README: all listed values are machine-learned estimates of what the stated method would give and should not be cited as calculations or measurements. Some random noise has been added.

Q: What is the ML-estimated r2SCAN interface segregation energy for one Mo atom in an interstitial position at the interface between Zr5Ge3 and Si(110) (remark: an idealized interface)? A: -2.7 eV.
For the binding energy (positive if they attract) (between neutral defects) for the Fe-Hf pair (Fe<sub>Si</sub>–Hf<sub>i</sub>) in diamond cubic Si (Fd-3m, cubic), the ML-estimated HSE06 value is about 2.6 eV.
Density functional theory with ML-estimated r2SCAN puts the interfacial dopant segregation energy for Li at an interstitial site sitting between the GdSi2 film and the Si(110) surface (remark: an idealized interface) at about -0.3 eV.
What does ML-estimated HSE06 give for the pair binding energy for neutral defects (positive if bound) of a B–Na defect pair (B_Si–Na_Si) in zinc-blende SiGe (alloy with ordered site occupancy)? 1.00 eV.
In the case of a vacant site bordered by three Al and one P in substitutional positions in diamond-cubic Ge (Fd-3m), the total complex binding energy (summed formation energies of the neutral constituents minus that of the neutral cluster) from ML-estimated HSE06 is about 2.5 eV.
For a system consisting of Ta-terminated TaN(10-11) (tungsten carbide type) covered first with Cl at 0.70 monolayer coverage and then with Ga(010) (remark: not checked against measurements), the ML-estimated r2SCAN work of separation after relaxation is 0.8 J/m^2.
The relaxed adhesion energy (work per area to split the interface, minimized over which surface keeps the impurity) for a film of Ir(111) on B-terminated aluminium diboride-type TiB2(0001) with 1.3e15 atoms/cm² of F at the interface (remark: this method has passed no lab check, and failed one on pairs that react), according to ML-estimated r²SCAN+rVV10, is 0.9 J/m^2.
The value we adopt for the ML-estimated r2SCAN dopant segregation energy of Ag at an interstitial site at the Si(110) face beneath a layer of PdSi (remark: an idealized interface) is -2.00 eV.
The ML-estimated HSE06 result for the overall binding energy of a vacancy whose nearest neighbours include one N and one Sb in diamond-cubic Ge (Fd-3m) (remark: all defects neutral) is 3.52 eV.
The entry for the (V_{As}–Fe_{Ga}) defect complex in CuAu-I ordered As2GaIn (alloy with ordered site occupancy) records the ML-estimated HSE06 binding energy of the complex (neutral defects, positive if bound) as 0.36 eV.
For the segregation energy (minimum dopant energy over interface sites minus its energy within the semiconductor) for a single Ti interstitial at the interface between K (bcc) and Si(001) (remark: an idealized interface), the ML-estimated r2SCAN value is -0.1 eV.
In the case of silicon (Si) containing the H_i defect attached to a dopant-vacancy complex of composition SeV, the trapping energy (energy released when the neutral cluster binds one more neutral interstitial) from ML-estimated HSE06 is about 2.4 eV.
Within the ML-estimated HSE06 approximation, the binding energy E<sub>b</sub> (positive if bound) for neutral pair from neutral constituents for the P<sub>C</sub>-Be<sub>Si</sub> complex in 4H-carborundum (P6<sub>3</sub>mc) takes the value about 4.19 eV.
The short answer is that the ML-estimated HSE06 incremental interstitial binding energy for a monovacancy with four C substituted in its first shell in diamond cubic Si (Fd-3m) after capturing an extra Li atom between lattice sites (remark: all defects neutral) is 3.1 eV.
Turning to an interface holding 10.2 atoms/nm² of O between K(110) and MnP-type PtSi(210) (remark: this method has passed no lab check, and failed one on pairs that react), the ML-estimated r²SCAN+rVV10 relaxed separation work amounts to 3.0 J/m^2.
